Estimates for ideal, clean interfaces

With ML-estimated r2SCAN+rVV10, we obtain for Im-3m W(110) on P6/mmm TiB2(0001) a work of separation of 6.48 J/m².